Crystal	Space group	Theory	Result
Cl6Fe2Li	C2	ML-HSE06	electronic contribution to the dielectric constant 3.2
Ca2Hf3S8	C2/m	ML-r2SCAN	ε∞ (r2SCAN) 5.9
Co2O5Y2	P-1	ML-r2SCAN+U and HSE06	electronic contribution to the dielectric constant 4.1
FePt4O4·2H2O	R-3	ML-r2SCAN+U+rVV10 and HSE06	electronic contribution to the dielectric constant 6.8
AgLiO3Ti	R3c	ML-HSE06	electronic contribution to the dielectric constant 5.2
Al16As21In8Sb3	P3m1	ML-r2SCAN	ε∞ (r2SCAN) 10
ClCu2H3O3	P21/m	ML-r2SCAN+U and HSE06	electronic contribution to the dielectric constant 3.2
AlSbTeZn	R3m	ML-HSE06	electronic contribution to the dielectric constant 9
CdS4Tb2	Pnma	ML-HSE06	electronic contribution to the dielectric constant 5.3
Ag6AsPO8	P-43n	ML-HSE06	electronic contribution to the dielectric constant 4.1
AgBrHgS	Pmma	ML-HSE06	electronic contribution to the dielectric constant 5.0
Cl3O12Tb	P63/m	ML-HSE06	electronic contribution to the dielectric constant 2.5
SrCa2V2O8	C2/m	ML-r2SCAN	electronic contribution to the dielectric constant 3.6
GeO4Ti	Cc	ML-HSE06, on the structure from r2SCAN	HSE06 electronic dielectric constant 4.4
CrF6Fr2Na	R-3m	ML-r2SCAN+U and HSE06	electronic contribution to the dielectric constant 2.3
Cu2Li3Na3S4	R-3m	ML-HSE06	electronic contribution to the dielectric constant 3.9
NH4MgBr3	Pnma	ML-HSE06	electronic contribution to the dielectric constant 3.0
N4Na2Ni	C2/m	ML-HSE06	electronic contribution to the dielectric constant 4.6
Ba2H5O8Si2Y3	Pba2	ML-r2SCAN	electronic contribution to the dielectric constant 3.6
Ac4ZnCu4Te2As4S7	P21	ML-r2SCAN and r2SCAN+rVV10	electronic contribution to the dielectric constant 10
Na3VO4	P63mc	ML-r2SCANh	electronic contribution to the dielectric constant 2.5
BaCa4CdMoN6	P212121	ML-r2SCAN	ε∞ (r2SCAN) 5.8
LiS7SiY3	P63	ML-r2SCAN	ε∞ (r2SCAN) 6.3
ZnBe2Se3	P3m1	ML-HSE06	electronic contribution to the dielectric constant 5.7
Au2O10S3	C2/m	ML-r2SCAN	ε∞ (r2SCAN) 3.1
LaRb2S4Sb	Pmna	ML-r2SCAN	ε∞ (r2SCAN) 5.0
AcFS	P-6m2	ML-r2SCAN	ε∞ (r2SCAN) 4.6
Ba2CdO6Se	Fm-3m	ML-r2SCAN	ε∞ (r2SCAN) 4.6
F10K5Nb3O10Ta2	I4/m	ML-r2SCAN	electronic contribution to the dielectric constant 3.2
CoCuH6Li	P321	ML-r2SCAN	electronic contribution to the dielectric constant 7.4
K2TiF6	P-3m1	ML-r2SCAN	electronic contribution to the dielectric constant 2.2
AlO3Si	C2/m	ML-HSE06	electronic contribution to the dielectric constant 2.9